Approximate values: calculated results with some random noise added.

For niobium-vacancy-assisted migration of niobium-site aluminum in bcc niobium metal, the vacancy formation energy expected from approximate r2SCAN is about 2.85 eV.
Within the approximate r2SCAN approximation, the segregation energy E$_{seg}$ from the In$_{0.5}$Al$_{0.5}$As interior for the B-for-Al or B-for-In substitution at the heterointerface of In$_{0.5}$Al$_{0.5}$As on (001)-oriented InP (1.43×10¹⁴/cm²) takes the value about -0.23 eV.
Next is copper-vacancy-assisted migration of copper-site magnesium in fcc copper, where approximate r2SCAN puts the E$_{b}$ (solute–vacancy, positive = attractive) at about 0.17 eV.
The vacancy formation energy for Ge migration by the vacancy mechanism in Ru (P63/mmc, hcp, on Ru's site, paired with a vacancy of Ru), according to approximate r2SCAN, is 3.0 eV.
